Estimates for ideal, clean interfaces

Formula	Functional	Remark	Result
Fm-3m Cu(100) on Fm-3m Co(111)	ML-estimated r²SCAN+rVV10	-	work of interfacial separation 3.5 J/m²
cubic NiMnSb(111)/hexagonal Pr(0001)	ML-estimated r²SCAN+rVV10	-	work of interfacial separation 2.3 J/m²
hcp Er(0001)/orthorhombic Ba3P4(100)	ML-estimated r²SCAN+rVV10	this method failed a lab check: work of separation	work of interfacial separation 2.2 J/m²
Fm-3m NbN(100) on F-43m TmNiSb(100)	ML-estimated r²SCAN+rVV10	this method failed a lab check: work of separation	work of interfacial separation 1.9 J/m²
tetragonal Sn(110)/rhombohedral CsICl2(12-32)	ML-estimated r²SCAN+rVV10	this method failed a lab check: work of separation	work of interfacial separation 0.3 J/m²
I-42d ZnSnAs2(100) on I-4 ZnGa2Te4(100)	ML-estimated r²SCAN+rVV10	-	work of interfacial separation 0.7 J/m²
tetragonal YSi2(001)/rhombohedral TlBiS2(01-12)	ML-estimated r²SCAN+rVV10	this method failed a lab check: work of separation	work of interfacial separation 0.8 J/m²
R-3m CaCN2(11-20) on I41/a CaMoO4(101)	ML-estimated r²SCAN+rVV10	-	work of interfacial separation 0.8 J/m²
tetragonal TiAl(001)/B1 MgO(100)	ML-estimated r²SCAN+rVV10	this method failed a lab check: work of separation	work of interfacial separation 1 J/m²
hexagonal Be(10-10)/rhombohedral AlF3(01-12)	ML-estimated r²SCAN+rVV10	this method failed a lab check: work of separation	work of interfacial separation 0.7 J/m²
B2 PrHg(110)/cubic Si(110)	ML-estimated r²SCAN+rVV10	this method failed a lab check: work of separation	work of interfacial separation 2.5 J/m²
hexagonal AlN(0001)A/monoclinic V2O5(001)	ML-estimated r²SCAN+rVV10	-	work of interfacial separation 1.3 J/m²
film of La(001) on B-terminated aluminium diboride-type ZrB2(0001)	ML-estimated r²SCAN+rVV10	this method has passed no lab check, and failed one on pairs that react	work of separation (WoS) 4.5 J/m²
C2/m Nb2Se(001) on Pm-3m TlCl(110)	ML-estimated r²SCAN+rVV10	this method failed a lab check: work of separation	work of interfacial separation 0.5 J/m²
cubic InP(100)/sulvanite-type Cu3TaTe4(100)	ML-estimated r²SCAN+rVV10	-	work of interfacial separation 1 J/m²
cubic CoAl(100)/cubic ZnTe(100)	ML-estimated r²SCAN+rVV10	this method failed a lab check: work of separation	work of interfacial separation 2.7 J/m²